Machine-learning estimates, not calculations

At the ML-estimated HSE06 level, the Na_Ga-Ni_i pair in β-Ga2O3 (remark: shallow levels aren't counted) shows a transition level for 0/-1 relative to the VBM of 3.53 eV.

According to ML-predicted HSE06, Ba replacing a Cd atom paired with a C atom occupying a Cd site in zinc-blende CdTe (remark: shallow levels aren't counted) has a ε(+2/0) − E_V of 0.87 eV.

At the surrogate HSE06 level, the 1NN complex of one Be atom in place of a host Al atom with S substituting for O in α-Al2O3 (remark: shallow levels aren't counted) shows a transition level above valence band (+3/+1) of 1.61 eV.

According to ML-predicted HSE06, the 1NN complex of substitutional N on the O site with Hf at a site normally held by Sr in antiferrodistortive SrTiO3 (remark: shallow levels aren't counted) has a E(+5/+4) − E_VBM of 1.49 eV.

At the surrogate HSE06 level, a nearest-neighbor pair of selenium at an oxygen site and barium replacing a germanium atom in quartz-type GeO2 (remark: shallow levels aren't counted) shows a (+3/+2) level measured from the valence band maximum of 1.17 eV.

At the surrogate HSE06 level, the Ba_Hf-Cd_Hf pair in monoclinic HfO2 (P21/c) (remark: shallow levels aren't counted) shows a position of the -3/-4 level above the VBM of 2.49 eV.

At the ML-HSE06 level, substitutional Be on the Zr site immediately neighbouring substitutional Al on the Zr site in monoclinic ZrO2 (P21/c) (remark: shallow levels aren't counted) shows a -1/-3 level relative to the VBM of 1.91 eV.

At the ML-predicted HSE06 level, S at a site normally held by O next to Hf on the Si sublattice in α-quartz SiO2 (remark: shallow levels aren't counted) shows a ε(+1/0) above the valence band maximum of 2.15 eV.

According to estimated HSE06, a complex of Mg at a Si site and a V_O vacancy in Si2N2O (Cmc21) (remark: shallow levels aren't counted) has a -1/-2 thermodynamic level (from VBM) of 3.49 eV.

At the ML-predicted HSE06 level, P in place of one C atom next to interstitial K in diamond (remark: shallow levels aren't counted) shows a thermodynamic charge transition level (+1/0) from the valence band of 4.3 eV.

According to ML-HSE06, Ge on Zn's site next to interstitial vanadium (V, which isn't a vacancy) in zinc-blende ZnS (F-43m) (remark: shallow levels aren't counted) has a (0/-) thermodynamic transition level above the valence band edge of 3.2 eV.

According to ML-predicted HSE06, a Co interstitial beside a Ta_Sc substitution in bixbyite Sc2O3 (remark: shallow levels aren't counted) has a transition level above valence band (+5/+4) of 0.7 eV.